ML-r²SCAN gives GeIrZn3 (space group Cmcm) an imaginary part of the interband dielectric function at 0.75 eV of 30.0.

ML-r²SCAN predicts that ErNiPdC (space group P1, triclinic) has an imaginary part of the interband dielectric function at 0.75 eV of 32.3.

ML-r²SCAN gives Nb17Al2Ni4Rh (space group P4/mmm) an imaginary part of the interband dielectric function at 0.75 eV of 88.

ML-r²SCAN predicts that In12Ga12CuRh4Au7 (space group Pm, monoclinic) has an imaginary part of the interband dielectric function at 0.75 eV of 68.

ML-r2SCAN+rVV10 predicts that RaCuSnAs2 (space group C2/m) has an imaginary part of the interband dielectric function at 0.75 eV of 10.8.

ML-r²SCAN predicts that Mg2Ho2C (space group R-3m) has an imaginary part of the interband dielectric function at 0.75 eV of 40.2.

ML-r²SCAN predicts that Y2Ga8V (space group P4/mmm, tetragonal) has an imaginary part of the interband dielectric function at 0.75 eV of 55.

ML-r²SCAN gives HfIrCuAl (space group F-43m, cubic) an imaginary part of the interband dielectric function at 0.75 eV of 18.0.

ML-r2SCAN+rVV10 predicts that In4Sb3P (space group Pmm2, orthorhombic) has an imaginary part of the interband dielectric function at 0.75 eV of 1.43.

ML-r2SCAN+U predicts that La4Ga3O10 (space group Cmce, orthorhombic) has an imaginary part of the interband dielectric function at 0.75 eV of 2.96.

ML-r²SCAN gives Sr7Sc7Cr7As17 (space group P-1, triclinic) an imaginary part of the interband dielectric function at 0.75 eV of 9.5.

ML-r²SCAN predicts that ScCr2C2 (space group Fddd, orthorhombic) has an imaginary part of the interband dielectric function at 0.75 eV of 39.8.